According to ML-r2SCAN+rVV10, the (11-3) surface of KHgHoS3 (C2/c) (from the bulk band edges) (remark: 4f levels left out) has an ionization energy of 5.49 eV.
According to ML-r2SCAN with hybrid band edges, amorphous Sc0.7Mg0.3O0.82N0.35 on GaN (remark: a learned potential made the glass; this method failed a lab check) has an electron barrier of 1.04 eV.
According to ML-DD-RSH-CAM, the Pd_Mg defect in huntite CaMg3(CO3)4 (remark: further charges may be stable) has a transition level above valence band (+1/0) of 3.19 eV.
According to ML-r2SCAN+rVV10, the antimonene monolayer/NiSi2(111) interface has a unrelaxed work of separation of 0.79 J/m².
At the ML-r2SCAN+rVV10 level, tetragonal NbAs(103) grown on cubic CoSi2(111) (remark: this method failed a lab check) shows a work of separation of 1.96 J/m².
At the ML-r2SCAN+rVV10 level, P-6m2 ZrTe(10-11) on Pm-3m BaSnO3(100) (remark: this method failed a lab check) shows a work of separation of 2.99 J/m².
According to ML-r2SCAN meta-GGA, Ni2(AsO4)F (C2/c) has an estimated band gap of 2.26 eV.
According to ML-r2SCAN+rVV10, CsTmZnPo3(010) surface (Cmcm) (remark: 4f levels left out) has an ionization energy of 2.55 eV.